# Predictions of a model fitted to DFT

Hf6Sn2Ge [P-62m] | ML-r2SCAN meta-GGA | highest plasma frequency 4.55 eV
ZrPt9In2 [P4/mmm] | ML-r2SCAN meta-GGA | reflectance (633 nm) 61.4 %
ZrCuGeAs [P4/nmm] | ML-r2SCAN meta-GGA | lowest plasmon 18.1 eV
YHfSiIrO7 [Fd-3m] | ML-r2SCAN meta-GGA | log moment slope with log volume 0.45